Output of a DFT surrogate

ML-r2SCAN meta-GGA gives IrPd₅ (Cmmm, No. 65) a volume-specific absorption cross-section σ_abs/V of a small sphere in H₂O (400–700 nm) of 11.4 μm²/μm³.
ML-r2SCAN meta-GGA predicts that AlV₄Zn₈Co₃ (P3, No. 143) has a volume-specific absorption cross-section σ_abs/V of a small sphere in H₂O (400–700 nm) of 11.4 μm²/μm³.
ML-r2SCAN meta-GGA predicts that HfCu₁₉Sn₂Pt₂ (Pm, No. 6) has a volume-specific absorption cross-section σ_abs/V of a small sphere in H₂O (400–700 nm) of 17.3 μm²/μm³.
ML-r2SCAN meta-GGA gives Ba₃Ca₃Ag₄Sn₄Ge₈Pd₂ (Amm2, No. 38) a volume-specific absorption cross-section σ_abs/V of a small sphere in H₂O (400–700 nm) of 17.6 μm²/μm³.
ML-r2SCAN meta-GGA predicts that Hf₂Cu₂Sn (P4/mbm, No. 127) has a volume-specific absorption cross-section σ_abs/V of a small sphere in H₂O (400–700 nm) of 13.4 μm²/μm³.
ML-r2SCAN meta-GGA gives Pd2YGa (P2/m) a volume-specific absorption cross-section σ_abs/V of a small sphere in H₂O (400–700 nm) of 24.0 μm²/μm³.
ML-r2SCAN meta-GGA predicts that Sc₃Cu₃Ge₂Si (P6̄2m, No. 189) has a volume-specific absorption cross-section σ_abs/V of a small sphere in H₂O (400–700 nm) of 12.3 μm²/μm³.
ML-r2SCAN meta-GGA gives Ni₄MnSi (Pmc2₁, No. 26) a volume-specific absorption cross-section σ_abs/V of a small sphere in H₂O (400–700 nm) of 15.8 μm²/μm³.
ML-r2SCAN meta-GGA predicts that MgPtBaGa (I-4m2) has a volume-specific absorption cross-section σ_abs/V of a small sphere in H₂O (400–700 nm) of 29.2 μm²/μm³.
ML-r2SCAN meta-GGA gives Sc3InAl (Cmcm) a volume-specific absorption cross-section σ_abs/V of a small sphere in H₂O (400–700 nm) of 16.8 μm²/μm³.
ML-r2SCAN meta-GGA gives Ca3HfPt4 (R3) a volume-specific absorption cross-section σ_abs/V of a small sphere in H₂O (400–700 nm) of 20.9 μm²/μm³.
ML-r2SCAN meta-GGA predicts that Sr3Mo4 (Immm) has a volume-specific absorption cross-section σ_abs/V of a small sphere in H₂O (400–700 nm) of 14.8 μm²/μm³.
ML-r2SCAN meta-GGA predicts that La₃NbAl₂₀Ge₅ (Cmmm, No. 65) has a volume-specific absorption cross-section σ_abs/V of a small sphere in H₂O (400–700 nm) of 9.2 μm²/μm³.
ML-r2SCAN meta-GGA gives SrMg₈CuAgRu (P3̄m1, No. 164) a volume-specific absorption cross-section σ_abs/V of a small sphere in H₂O (400–700 nm) of 17.7 μm²/μm³.
ML-r2SCAN meta-GGA predicts that Ag2ZnY (Fm-3m) has a volume-specific absorption cross-section σ_abs/V of a small sphere in H₂O (400–700 nm) of 31.9 μm²/μm³.
ML-r2SCAN meta-GGA predicts that Ir₂PdRh₈ (Immm, No. 71) has a volume-specific absorption cross-section σ_abs/V of a small sphere in H₂O (400–700 nm) of 6.60 μm²/μm³.
ML-r2SCAN meta-GGA predicts that MgZn₁₅AgIr₂Au₆ (P6̄2m, No. 189) has a volume-specific absorption cross-section σ_abs/V of a small sphere in H₂O (400–700 nm) of 16.6 μm²/μm³.
ML-r2SCAN meta-GGA predicts that YZnSb2 (Cm) has a volume-specific absorption cross-section σ_abs/V of a small sphere in H₂O (400–700 nm) of 12.4 μm²/μm³.
ML-r2SCAN meta-GGA predicts that Mn₂IrGe (F4̄3m, No. 216) has a volume-specific absorption cross-section σ_abs/V of a small sphere in H₂O (400–700 nm) of 11.6 μm²/μm³.
ML-r2SCAN meta-GGA gives La₃Mg₉Mn₂In₄ (P4̄3m, No. 215) a volume-specific absorption cross-section σ_abs/V of a small sphere in H₂O (400–700 nm) of 16.7 μm²/μm³.
ML-r2SCAN meta-GGA gives La₂RuIrP₂O₂ (P4̄m2, No. 115) a volume-specific absorption cross-section σ_abs/V of a small sphere in H₂O (400–700 nm) of 13.3 μm²/μm³.
ML-r2SCAN meta-GGA gives Au3Ga2Bi (Pmmn) a volume-specific absorption cross-section σ_abs/V of a small sphere in H₂O (400–700 nm) of 11.5 μm²/μm³.
ML-r2SCAN meta-GGA gives IrZn₂Sb (P1̄, No. 2) a volume-specific absorption cross-section σ_abs/V of a small sphere in H₂O (400–700 nm) of 11.6 μm²/μm³.
ML-r2SCAN meta-GGA gives Sc2Ti3ZnGa3 (P63/mmc) a volume-specific absorption cross-section σ_abs/V of a small sphere in H₂O (400–700 nm) of 16.7 μm²/μm³.
ML-r2SCAN meta-GGA predicts that CaMg₃Nb₅ (P4mm, No. 99) has a volume-specific absorption cross-section σ_abs/V of a small sphere in H₂O (400–700 nm) of 15.1 μm²/μm³.
ML-r2SCAN meta-GGA predicts that VIr₅Ga₄ (P4/mmm, No. 123) has a volume-specific absorption cross-section σ_abs/V of a small sphere in H₂O (400–700 nm) of 13.2 μm²/μm³.
ML-r2SCAN meta-GGA predicts that Nb₆Ir₅Ga (Cmmm, No. 65) has a volume-specific absorption cross-section σ_abs/V of a small sphere in H₂O (400–700 nm) of 9.1 μm²/μm³.
ML-r2SCAN meta-GGA predicts that Mg₄In₃ (R3̄, No. 148) has a volume-specific absorption cross-section σ_abs/V of a small sphere in H₂O (400–700 nm) of 4.78 μm²/μm³.
ML-r2SCAN meta-GGA gives LaNiPdGa₂ (P4/nmm, No. 129) a volume-specific absorption cross-section σ_abs/V of a small sphere in H₂O (400–700 nm) of 23.7 μm²/μm³.
ML-r2SCAN meta-GGA gives Sr2Co5AlAs2 (P4/mbm) a volume-specific absorption cross-section σ_abs/V of a small sphere in H₂O (400–700 nm) of 20.2 μm²/μm³.
ML-r2SCAN meta-GGA gives Zr7Sc4Zn2Ga8 (P4/mbm) a volume-specific absorption cross-section σ_abs/V of a small sphere in H₂O (400–700 nm) of 17.0 μm²/μm³.
ML-r2SCAN meta-GGA predicts that Zr2WAl (I4/mmm) has a volume-specific absorption cross-section σ_abs/V of a small sphere in H₂O (400–700 nm) of 9.7 μm²/μm³.